Machine-learning estimates, not calculations

formula  symmetry  system  method  binding energy (positive if they attract) (Fermi level at mid-gap) [eV]
monoclinic HfO2  P21/c  Al on Hf's site next to interstitial Na  ML-estimated HSE06 hybrid DFT  1.06